Machine-learning estimates, not calculations

[surrogate hybrid DFT (HSE06)] monoclinic HfO₂ (P2₁/c), K_{Hf}–Lu_{Hf} center: binding energy Eb (positive means attraction) for (K_{Hf}-Lu_{Hf})[-] from K_{Hf}[0] + Lu_{Hf}[-] = 0.34 eV
[ML-hybrid DFT (HSE06)] InP, C_{P}–Zr_{In} center: binding energy Eb (positive means attraction) for Fermi energy at mid-gap = 0.42 eV
[estimated hybrid DFT (HSE06)] β-Ga₂O₃, Lu_{Ga}–Gaᵢ center: binding energy Eb (positive means attraction) for Fermi level at the host's own trapped hole's level = 0.3 eV
[ML-hybrid DFT (HSE06)] beta-Si₃N₄, C_{N}–Sc_{Si} center: binding energy Eb (positive means attraction) for (C_{N}-Sc_{Si})[-] from C_{N}[0] + Sc_{Si}[-] = -0.3 eV
[surrogate hybrid DFT (HSE06)] rhombohedral perovskite LaAlO₃, Na_{Al}–Sn_{La} center: binding energy Eb (positive means attraction) for (Na_{Al}-Sn_{La})[2+] from Na_{Al}[+] + Sn_{La}[+] = 0.77 eV
[ML-predicted hybrid DFT (HSE06)] Si, N_{Si}–Siᵢ center: binding energy Eb (positive means attraction) for Fermi energy at the valence band edge = 2.43 eV
[ML-predicted hybrid DFT (HSE06)] monoclinic ZrO₂ (P2₁/c), As_{O}–Y_{Zr} center: binding energy Eb (positive means attraction) for neutral pair from neutral constituents = 2.43 eV
[ML-estimated hybrid DFT (HSE06)] 2H-WSe₂ (P6₃/mmc), C_{Se}–Zn_{W} center: binding energy Eb (positive means attraction) for (C_{Se}-Zn_{W})[2-] from C_{Se}[-] + Zn_{W}[-] = 0.17 eV
[ML-estimated hybrid DFT (HSE06)] cubic BAs (F-43m), Cl_{As}–V_{As} center: binding energy Eb (positive means attraction) for (Cl_{As}-V_{As})[-] from Cl_{As}[0] + V_{As}[-] = 0.89 eV
[ML-estimated hybrid DFT (HSE06)] AlN, B_{Al}–Mn_{Al} center: binding energy Eb (positive means attraction) for Fermi energy at mid-gap = 0.2 eV
[ML-estimated hybrid DFT (HSE06)] hexagonal BN, Ge_{B}–Se_{N} center: binding energy Eb (positive means attraction) for neutral pair from neutral constituents = 3.58 eV
[estimated hybrid DFT (HSE06)] zinc telluride (F-43m), H in an interstitial position paired with B substituting for Zn: binding energy Eb (positive means attraction) for neutral pair from neutral constituents = 3.43 eV
[surrogate hybrid DFT (HSE06)] rutile GeO₂, Cd_{Ge}–Y_{Ge} center: binding energy Eb (positive means attraction) for (Cd_{Ge}-Y_{Ge})[3-] from Cd_{Ge}[2-] + Y_{Ge}[-] = -0.76 eV
[surrogate hybrid DFT (HSE06)] bixbyite In2O3 (Ia-3), B on In's site next to Sc on In's site: binding energy Eb (positive means attraction) for Fermi energy at mid-gap = 0.11 eV
[ML-hybrid DFT (HSE06)] GaAs, Cuᵢ–Feᵢ center: binding energy Eb (positive means attraction) for (Cuᵢ-Feᵢ)[+] from Cuᵢ[+] + Feᵢ[0] = 0.29 eV
[ML-predicted hybrid DFT (HSE06)] cubic Sc₂O₃ (Ia-3), defect pair of a Cl-for-O substitution and interstitial vanadium: binding energy Eb (positive means attraction) for neutral pair from neutral constituents = 0.75 eV
[surrogate hybrid DFT (HSE06)] alpha-quartz SiO₂, Mg_{Si}–Cuᵢ center: binding energy Eb (positive means attraction) for (Mg_{Si}-Cuᵢ)[3-] from Mg_{Si}[2-] + Cuᵢ[-] = -0.39 eV
[surrogate hybrid DFT (HSE06)] zinc-blende AlAs (F-43m), Sc on Al's site next to Si on Al's site: binding energy Eb (positive means attraction) for Fermi energy at the conduction band edge = 0.05 eV
[ML-estimated hybrid DFT (HSE06)] alpha-Al₂O₃, Si_{O}–Zr_{Al} center: binding energy Eb (positive means attraction) for (Si_{O}-Zr_{Al})[0] from Si_{O}[-] + Zr_{Al}[+] = 1.39 eV
[ML-estimated hybrid DFT (HSE06)] tungstenite (WS₂) (P6₃/mmc), Ge_{W}–Lu_{W} center: binding energy Eb (positive means attraction) for (Ge_{W}-Lu_{W})[3-] from Ge_{W}[2-] + Lu_{W}[-] = -0.85 eV
[ML-hybrid DFT (HSE06)] sphalerite (ZnS), C_{S}–V_{S} center: binding energy Eb (positive means attraction) for (C_{S}-V_{S})[2-] from C_{S}[2-] + V_{S}[0] = 0.47 eV
[surrogate hybrid DFT (HSE06)] zinc-blende SiGe (F-43m), Be_{Ge}–Sb_{Si} center, ordered alloy structure: binding energy Eb (positive means attraction) for neutral pair from neutral constituents = 2.11 eV
[estimated hybrid DFT (HSE06)] HfZrO₄ (Pc), As_{O}–V_{Hf} center, ordered alloy structure: binding energy Eb (positive means attraction) for (As_{O}-V_{Hf})[3-] from As_{O}[+] + V_{Hf}[4-] = 2.76 eV
[ML-estimated hybrid DFT (HSE06)] InGaZnO4 (P2/m), Ag on Ga's site next to interstitial Fe, an ordered alloy: binding energy Eb (positive means attraction) for Fermi energy at the valence band edge = 1 eV
[ML-hybrid DFT (HSE06)] 3C-SiC (F-43m), Ga on C's site next to P on Si's site: binding energy Eb (positive means attraction) for (Ga_{C}-P_{Si})[2+] from Ga_{C}[+] + P_{Si}[+] = 0.32 eV
[surrogate hybrid DFT (HSE06)] diamond-cubic Ge (Fd-3m), Hf on Ge's site next to Sb on Ge's site: binding energy Eb (positive means attraction) for (Hf_{Ge}-Sb_{Ge})[+] from Hf_{Ge}[0] + Sb_{Ge}[+] = 0.13 eV
[ML-predicted hybrid DFT (HSE06)] GaN, Hf_{Ga}–S_{N} center: binding energy Eb (positive means attraction) for neutral pair from neutral constituents = -0.75 eV
[estimated hybrid DFT (HSE06)] MgO, Ba_{Mg}–Hᵢ center: binding energy Eb (positive means attraction) for neutral pair from neutral constituents = 0.14 eV
[ML-predicted hybrid DFT (HSE06)] HfSiO₄ (I4₁/amd), Ag_{Si}–P_{Hf} center: binding energy Eb (positive means attraction) for (Ag_{Si}-P_{Hf})[+] from Ag_{Si}[0] + P_{Hf}[+] = 1.32 eV
[ML-estimated hybrid DFT (HSE06)] cassiterite (SnO₂), Al_{Sn}–Crᵢ center: binding energy Eb (positive means attraction) for (Al_{Sn}-Crᵢ)[+] from Al_{Sn}[-] + Crᵢ[2+] = 1.56 eV
[ML-hybrid DFT (HSE06)] C (Fd-3m), In_{C}–Sn_{C} center: binding energy Eb (positive means attraction) for Fermi energy at the conduction band edge = -2.12 eV
[surrogate hybrid DFT (HSE06)] ZnO, Be_{Zn}–Ta_{Zn} center: binding energy Eb (positive means attraction) for (Be_{Zn}-Ta_{Zn})[2+] from Be_{Zn}[0] + Ta_{Zn}[2+] = 0.2 eV